Learned estimates of DFT results

compound  symmetry  system  theory  remark  result
cubic InGa$_{7}$Sb$_{8}$  F$\bar{4}$3m  In–Ga antisite pair, charge: 0  ML-r2SCAN+rVV10  -  energy to exchange two nearby atoms -0.08 eV
K4BaH6  Cmcm  -  ML-DFT-HSE06  -  predicted band gap 3.83 eV
tetragonal SnPt$_{6}$Zr  P4/mmm  -  ML-r2SCAN+rVV10  -  energy of formation -0.76 eV/atom
orthorhombic AlIr$_{3}$Y$_{3}$  Cmcm  -  ML-DFT-r2SCAN  -  plasma frequency 2.99 eV
rhombohedral Bi$_{2}$Cu$_{3}$Na$_{3}$  R$\bar{3}$m  -  ML-DFT-HSE06  -  predicted band gap 0.65 eV
tetragonal HgCuAgSiSe$_{4}$  I$\bar{4}$  Sr-on-Ag substitution (SrAg)  ML-DD-RSH-CAM  further charges may be stable  transition level above valence band (+1/0) 1.11 eV
amorphous Fe81As15Zr4  -  -  ML-DFT-r2SCAN  a learned potential made the glass; the modulus is about 15% above a fully relaxed glass's  Young's modulus 125 GPa
non-crystalline hafnium-boron-nitrogen (32 at.% Hf, 27 at.% B and 41 at.% N, 2.970 g/cm3)  -  -  ML-r2SCAN+rVV10  a learned potential made the glass  formation energy -1.20 eV/atom
orthorhombic MgSiN$_{2}$ (magnesium silicon nitride)  Pna2$_{1}$  Al-on-Mg substitution (AlMg), in the growth regime where the defect forms most readily  ML-r2SCAN with HSE06 band edges  further charges may be stable  formation energy with Fermi level in mid gap 0.10 eV
(201)-oriented monoclinic Cr$_{3}$Zr$_{5}$Te$_{3}$CS$_{5}$ surface  C2/m  -  ML-DFT-r2SCAN  -  surface energy 0.62 J/m2
orthorhombic KPO$_{2}$F$_{2}$ (potassium difluorophosphate)  Cmcm  -  ML-DFT-HSE06  -  predicted band gap 7.24 eV
film of monoclinic As$_{2}$Se$_{3}$(010) on cubic Ge(111)  -  -  ML-r2SCAN+rVV10 with HSE06 band edges  -  valence offset (film less substrate) -1.08 eV
SrGe6N8  Imm2  -  ML-DFT-r2SCAN  -  static permittivity 16.8
orthorhombic SrRuO$_{3}$(100) deposited on orthorhombic Rb$_{2}$Se$_{3}$(110)  -  -  ML-r2SCAN+rVV10 with HSE06 band edges  this method failed a lab check  electron barrier 0.55 eV
Cu2CoSnO4  I-42m  Cu migration by the interstitial mechanism, charge: 1, path: the easiest  ML-HSE06 on a learned potential's paths  -  migration barrier 0.13 eV
amorphous Ge25Sb29S16Se30  -  -  ML-DFT-r2SCAN  a learned potential made the glass  static dielectric constant 21.8
tetragonal Zn$_{3}$Tm$_{2}$Sb  I4$_{1}$/amd  -  ML-DFT-r2SCAN  -  plasma frequency 3.27 eV
ScVWO7  P213  N on O's site  ML-r2SCAN+rVV10 with HSE06 band edges  further charges may be stable  transition level above valence band (0/-1) 2.02 eV
In0.875Al0.125As/In0.5Ga0.5P on In0.5625Ga0.4375P(110)  -  -  ML-HSE06+SOC  this method failed a lab check  hole barrier from the first layer into the second 0.76 eV
tetragonal ZrH$_{2}$(101) deposited on rhombohedral FeBO$_{3}$(0001)  -  -  ML-r2SCAN+rVV10 with HSE06 band edges  this method failed a lab check  electron barrier 1.04 eV
tetragonal FePt(001) on cubic CdTe(100)  -  -  ML-r2SCAN+rVV10  this method failed a lab check  work of separation 2.03 J/m²
monoclinic SnCo$_{2}$Sb  P2$_{1}$/c  -  ML-DFT-r2SCAN  -  predicted band gap 0.00 eV
tetragonal ScAgTe$_{2}$  I$\bar{4}$2d  temperature: 300  ML-DFT-r2SCAN  -  mean lattice thermal conductivity with one isotope of each element at 300 K by the Boltzmann equation in r2SCAN 0.70 W/(m K)
orthorhombic GaCu$_{5}$La$_{2}$  Cmcm  -  ML-DFT-r2SCAN  -  plasma frequency 3.09 eV
tetragonal MoBaS$_{4}$  I4$_{1}$/a  interstitial Ba diffusion, ion charge: 2, path: the easiest  ML-HSE06 on a learned potential's paths  -  migration barrier 0.55 eV
(201)-oriented orthorhombic PdCoGe surface  Pnma  -  ML-DFT-r2SCAN  -  adsorption energy of H by r2SCAN -0.56 eV
(011)-oriented triclinic Rh$_{4}$Al$_{6}$Sc$_{8}$S$_{9}$O$_{18}$ surface  P$\bar{1}$  from the bulk band edges  ML-DFT-HSE06  -  ionization energy 6.09 eV
(101)-oriented monoclinic Mg$_{2}$BSb$_{2}$Br surface  C2/c  -  ML-DFT-r2SCAN  -  ionization energy 4.76 eV
V(110)/zinc blende-structured SiC(110) stack  -  -  ML-r2SCAN+rVV10 with HSE06 band edges  -  electron barrier 0.51 eV
interface of Sr$_{0.5}$Pb$_{0.5}$TiO$_{3}$ with KTa$_{0.75}$Nb$_{0.25}$O$_{3}$ on AgTaO$_{3}$(001)  -  -  an ML model of a dielectric-dependent hybrid+SOC  this method failed a lab check  hole barrier from the first layer into the second 1.20 eV
V(110)/diamond-structured C(001) stack  -  -  ML-r2SCAN+rVV10 with HSE06 band edges  -  electron barrier 4.07 eV
film of orthorhombic YScO$_{3}$(100) on 6H SiC(10$\bar{1}$0)  -  -  ML-r2SCAN+rVV10 with HSE06 band edges  -  valence offset (film less substrate) -2.53 eV